Machine-learning estimates, not calculations

- YH2 (111)/Rb2S (111) stack: ML-r2SCAN+rVV10 (remark: this method failed a lab check: work of separation) W_sep 0.25 J m-2
- Ti2N (110)/4H SiC (10-10) stack: ML-r2SCAN+rVV10 (remark: this method failed a lab check: work of separation) W_sep 4.42 J m-2
- Cd(0001) on TiAl-ended Ti3AlN(111) (antiperovskite structure): ML-r2SCAN+rVV10 (remark: this method has passed no lab check, and failed one on pairs that react) W_sep 2.18 J m-2
- LiTl (110)/Th3P4 (110) stack: ML-r2SCAN+rVV10 (remark: this method failed a lab check: work of separation) W_sep 1.17 J m-2
- Pb2OClF (010)/rhombohedral CuAlO2 (01-12) stack: ML-r2SCAN+rVV10 W_sep 0.62 J m-2
- Pnma Ni2Si(001) on P4/mmm MnPt(110): ML-r2SCAN+rVV10 W_sep 3.75 J m-2
- Tc (10-11)/PbF2 (111) stack: ML-r2SCAN+rVV10 (remark: this method failed a lab check: work of separation) W_sep 1.02 J m-2
- Cmcm TaB(001) on P4/mmm CuAu(110): ML-r2SCAN+rVV10 W_sep 3.48 J m-2
- Nb3Pt (100)/BaGeF6 (10-10) stack: ML-r2SCAN+rVV10 (remark: this method failed a lab check: work of separation) W_sep 1.17 J m-2
- Os (10-10)/ScGe (001) stack: ML-r2SCAN+rVV10 W_sep 3.56 J m-2
- CuPd (110) coating on MnP-type PdSi (011): ML-r2SCAN+rVV10 (remark: this method has passed no lab check, and failed one on pairs that react) W_sep 3.19 J m-2
- body-centered cubic W (110)/Mg (0001) stack: ML-r2SCAN+rVV10 W_sep 2.77 J m-2
- PrPt2 (100)/ZrGe (110) stack: ML-r2SCAN+rVV10 W_sep 3.02 J m-2
- Mo2C (010)/Nb3Sn (110) stack: ML-r2SCAN+rVV10 W_sep 5.26 J m-2
- F-43m InP(110) on F-43m NdPdBi(110): ML-r2SCAN+rVV10 W_sep 1.26 J m-2
- Fm-3m Pd(100) on Pm-3m NbO(110): ML-r2SCAN+rVV10 W_sep 2.88 J m-2
- SrTl (100)/Ti2O (01-11) stack: ML-r2SCAN+rVV10 W_sep 1.9 J m-2
- Nb3Ge (100)/InTe (111) stack: ML-r2SCAN+rVV10 W_sep 2.49 J m-2
- Fe3O4 (100)/Co2FeAl (110) stack: ML-r2SCAN+rVV10 W_sep 2.4 J m-2
- Fd-3m NdMg2(100) on Fd-3m LaRu2(100): ML-r2SCAN+rVV10 W_sep 2.94 J m-2
- P-6m2 NbN(10-10) on P4/nmm BaZrN2(001): ML-r2SCAN+rVV10 (remark: this method failed a lab check: work of separation) W_sep 1.18 J m-2
- CuSe2 (010)/CdP2 (100) stack: ML-r2SCAN+rVV10 (remark: this method failed a lab check: work of separation) W_sep 0.67 J m-2
- Au (001) coating on Nb-terminated 211 MAX-type Nb2AlC (0001): ML-r2SCAN+rVV10 (remark: this method has passed no lab check, and failed one on pairs that react) W_sep 4.38 J m-2
- Al (111) coating on Hf-terminated orthorhombic perovskite-type SrHfO3 (101): ML-r2SCAN+rVV10 (remark: this method failed a lab check: a work of adhesion's change between two substrates) W_sep 1.31 J m-2
- Ca (001) coating on fluorite-type CaF2 (110): ML-r2SCAN+rVV10 (remark: this method failed a lab check: a work of adhesion's change between two substrates) W_sep 0.6 J m-2
- MoB2 (10-14)/HoTl (111) stack: ML-r2SCAN+rVV10 W_sep 2.57 J m-2
- BaPd (010)/BaGeO3 (001) stack: ML-r2SCAN+rVV10 (remark: this method failed a lab check: work of separation) W_sep 0.78 J m-2
- SrGa4 (101)/Li (111) stack: ML-r2SCAN+rVV10 W_sep 2.08 J m-2
- YRh2 (100)/Fe2B (211) stack: ML-r2SCAN+rVV10 W_sep 3.44 J m-2
- Pmmn Cu3Al(001) on R-3m RbSmO2(10-14): ML-r2SCAN+rVV10 (remark: this method failed a lab check: work of separation) W_sep 0.99 J m-2
- Pnma NiSi(111) on P-1 In4Sn3O12(01-1): ML-r2SCAN+rVV10 (remark: this method failed a lab check: work of separation) W_sep 2.24 J m-2
- Pm-3m Ti3AlN(110) on Pm-3n Nb3Pt(110): ML-r2SCAN+rVV10 W_sep 5.43 J m-2